Estimates for ideal, clean interfaces

Within ML-r2SCAN+rVV10, a ScNi2(111) [Fd-3m]/B13C2(0001) [R-3m] stack is found to have a work of separation of 4.3 J/m².

an Al(100) [Fm-3m]/TiSb2(112) [I4/mcm] stack was studied in ML-r2SCAN+rVV10, where its work of separation equals 1.56 J/m².

a SrCaSn(001) [Pnma]/CsPbBr3(010) [Pnma] stack was studied in ML-r2SCAN+rVV10, where its work of separation equals 1.1 J/m².

a LiCl(100) [Fm-3m]/SiO2(100) [I-42d] stack was studied in ML-r2SCAN+rVV10, where its work of separation equals 0.98 J/m².

Within ML-r2SCAN+rVV10, an Au(111) [Fm-3m]/MgNb2O6(100) [Pbcn] stack (remark: this method failed a lab check: work of separation) is found to have a work of separation of 0.73 J/m².

Within ML-r2SCAN+rVV10, a NdZn(110) [Pm-3m]/YZn(111) [Pm-3m] stack is found to have a work of separation of 2.1 J/m².

a CoGe(110) [C2/m]/ZrB2(11-20) [P6/mmm] stack was studied in ML-r2SCAN+rVV10, where its work of separation equals 4.25 J/m².

R32 Ni3Se2(01-12) on Cmcm NiB(010) was studied in ML-r2SCAN+rVV10, where its work of separation equals 1.1 J/m².

Within ML-r2SCAN+rVV10, a Zr5Te4(100) [I4/m]/YB12(110) [Fm-3m] stack is found to have a work of separation of 1.65 J/m².

a Nb3B4(001) [Immm]/SrF2(110) [Fm-3m] stack was studied in ML-r2SCAN+rVV10 (remark: this method failed a lab check: work of separation), where its work of separation equals 0.69 J/m².

Within ML-r2SCAN+rVV10, a NbIr3(110) [Pm-3m]/FePt(001) [P4/mmm] stack is found to have a work of separation of 5.43 J/m².

Ag(001) on Ta2O5(100) (B-type pentoxide structure) was studied in ML-r2SCAN+rVV10 (remark: this method failed a lab check: a work of adhesion's change between two substrates), where its work of separation equals 0.74 J/m².

a Rh(110) [Fm-3m]/SrO(100) [Fm-3m] stack was studied in ML-r2SCAN+rVV10 (remark: this method failed a lab check: work of separation), where its work of separation equals 1.36 J/m².

an AgCuS(010) [Cmcm]/Ge(110) [Fd-3m] stack was studied in ML-r2SCAN+rVV10, where its work of separation equals 1.41 J/m².

Within ML-r2SCAN+rVV10, a ScSi(010) [Cmcm]/RuAs2(001) [Pnnm] stack (remark: this method failed a lab check: work of separation) is found to have a work of separation of 2.55 J/m².

a Li3Sb(111) [Fm-3m]/Li2Te(111) [Fm-3m] stack was studied in ML-r2SCAN+rVV10, where its work of separation equals 0.82 J/m².

Within ML-r2SCAN+rVV10, a Se(10-10) [P3_121]/CuGaSe2(110) [I-42d] stack is found to have a work of separation of 0.23 J/m².

Cu3Au(111) in contact with TiB(210) was studied in ML-r2SCAN+rVV10 (remark: this method has passed no lab check, and failed one on pairs that react), where its work of separation equals 3.49 J/m².

Within ML-r2SCAN+rVV10, an YB12(100) [Fm-3m]/CaSb2O6(10-12) [P-31m] stack (remark: this method failed a lab check: work of separation) is found to have a work of separation of 2.2 J/m².

a Nb3S4(11-20) [P6_3/m]/NiGe(001) [Pnma] stack was studied in ML-r2SCAN+rVV10, where its work of separation equals 1.29 J/m².

Within ML-r2SCAN+rVV10, a MoSi2(110) [I4/mmm]/ZrRh3(110) [Pm-3m] stack is found to have a work of separation of 4.75 J/m².

an YNi2(111) [Fd-3m]/CaCO3(0001) [R-3c] stack was studied in ML-r2SCAN+rVV10 (remark: this method failed a lab check: work of separation), where its work of separation equals 1.18 J/m².

a Cu3Sn(100) [Pmmn]/MoN(11-20) [P6_3mc] stack was studied in ML-r2SCAN+rVV10, where its work of separation equals 2.79 J/m².

a Ni2Si(101) [Pnma]/Sn2S3(001) [Pnma] stack was studied in ML-r2SCAN+rVV10 (remark: this method failed a lab check: work of separation), where its work of separation equals 1.6 J/m².